| Formula | Symmetry | Case | Method | Lattice thermal conductivity without isotope scattering [W m-1 K-1] |
|---|---|---|---|---|
| AgPdRhO4 | Imma, #74 | for T = 300 K | ML-r2SCAN | 6 |